Machine-learning estimates, not calculations

estimated r2SCAN+rVV10 gives Zr(0001) on RhSi(001) (FeSi structure) (remark: this method has passed no lab check, and failed one on pairs that react) an interfacial cleavage energy of 3.97 J/m².